Machine-learning estimates, not calculations

Formula & Symmetry & System & Method & Remark & Result \\
\hline
Hf0.5Zr0.5O2 in hafnia's polar orthorhombic form, with Hf and Zr in alternate (001) planes & - & Al on Zr's site next to interstitial Li & ML-predicted HSE06 & shallow levels aren't counted & +1/0 thermodynamic level (from VBM) 0.71 eV \\
polar orthorhombic HfO2 & - & extra Ni atom between lattice sites next to Al on the Hf sublattice & surrogate HSE06 & shallow levels aren't counted & transition level for 0/-1 relative to the VBM 3.63 eV \\
silicon & - & N interstitial and In at a site normally held by Si side by side & ML-predicted HSE06 & shallow levels aren't counted & thermodynamic charge transition level (0/-1) from the valence band 1.12 eV \\
wurtzite GaN & - & one Be atom in an interstitial position and the Ga vacancy on neighbouring sites & ML-HSE06 & shallow levels aren't counted & position of the +1/0 level above the VBM 0.61 eV \\
beta-Si3N4 & - & C occupying one N site with an extra Li atom between lattice sites as its nearest neighbour & ML-predicted HSE06 & shallow levels aren't counted & ε(0/-2) above the valence band maximum 5.36 eV \\
4H-SiC & P63mc & As on C's site next to a vacancy of C & ML-predicted HSE06 & shallow levels aren't counted & location of ε(+3/+2) above the valence band edge 1.08 eV \\
crystalline InGaZnO4, with Ga and Zn ordered in rows & - & Be_In substitution next to a Ca atom occupying a Zn site & ML-estimated HSE06 & shallow levels aren't counted & +2/+1 thermodynamic level (from VBM) 0.01 eV \\
hexagonal La2O3 & - & Ga on La's site next to interstitial Cu & ML-estimated HSE06 & shallow levels aren't counted & transition level above valence band (+2/+1) 2.08 eV \\
monoclinic Ga2O3 & - & As substituting for O in the first coordination shell of the Zr-on-Ga substitution & ML-estimated HSE06 & shallow levels aren't counted & +2/+1 level, VBM-referenced 2.1 eV \\
monoclinic ZrO2 & - & Cl on O's site next to In on Zr's site & ML-estimated HSE06 & shallow levels aren't counted & ε(-1/-2) − E_V 4.99 eV \\
α-Al2O3 & - & Mn_i interstitial beside Ta replacing an Al atom & estimated HSE06 & shallow levels aren't counted & +6/+5 ionization level above the VBM 0.06 eV \\
sinoite (Si2N2O) & - & Sn_Si substitutional defect paired with substitutional Al on the Si site at nearest-neighbour distance & ML-predicted HSE06 & shallow levels aren't counted & transition level for -1/-3 relative to the VBM 5.49 eV \\
2H-AlN & - & Mn on the Al sublattice paired with one Ge atom in place of a host Al atom at nearest-neighbour distance & ML-HSE06 & shallow levels aren't counted & transition level above valence band (+1/0) 1.75 eV \\
rutile germanium dioxide & - & fluorine replacing oxygen neighboring the vanadium interstitial & surrogate HSE06 & shallow levels aren't counted & transition level above valence band (+2/+1) 3.03 eV \\
CuAu-I ordered InGaAs2 & - & single In vacancy and the Ga monovacancy on neighbouring sites, an ordered alloy & estimated HSE06 & shallow levels aren't counted & 0/-1 level, VBM-referenced 0.17 eV \\
α-quartz SiO2 & - & Li on Si's site next to Sc on Si's site & ML-estimated HSE06 & shallow levels aren't counted & energy of the -3/-4 transition above the valence band top 5.3 eV \\
ZrSiO4 & I41/amd & one Mg atom in place of a host Si atom in the first coordination shell of the Li_Zr substitutional defect & ML-estimated HSE06 & shallow levels aren't counted & thermodynamic +2/+1 level above the valence band 0.11 eV \\
tungstenite (WS2) & P63/mmc & interstitial H atom immediately neighbouring the Ga_S substitutional defect & estimated HSE06 & shallow levels aren't counted & ε(0/-1) above the valence band maximum 0.96 eV \\
bixbyite In2O3 & - & C on the In site paired with C at an O site & ML-predicted HSE06 & shallow levels aren't counted & transition level above valence band (+4/+3) 1.88 eV \\
rhombohedral perovskite LaAlO3 & - & Ga substituting for La directly beside Be substituting for La & ML-HSE06 & shallow levels aren't counted & (0/-1) level measured from the valence band maximum 0.76 eV \\
bixbyite Y2O3 & - & Al on Y's site next to C on O's site & ML-HSE06 & shallow levels aren't counted & transition level above valence band (+4/+2) 2.83 eV \\
rutile SnO2 & - & nearest-neighbor pair of interstitial Cr and interstitial Be & estimated HSE06 & shallow levels aren't counted & thermodynamic +2/+1 level above the valence band 2.72 eV \\
zinc-blende GaAs & F-43m & As substituting for Ga paired with a P_As substitution & estimated HSE06 & shallow levels aren't counted & +1/0 level relative to the VBM 0.54 eV \\
fluorite CeO2 & - & Al on Ce's site next to Li on Ce's site & estimated HSE06 & shallow levels aren't counted & thermodynamic charge transition level (-2/-4) from the valence band 1.77 eV \\